Estimated by a model fitted to DFT

Formula & Theory & Work of separation [J/m²] \\
\hline
MnIr(112)/VRh$_{3}$(110) stack & ML-predicted r²SCAN+rVV10 & 5.74 \\
P-3m1 PdTe2(0001) on Pm-3m FeNi3(110) & ML-predicted r²SCAN+rVV10 & 2.61 \\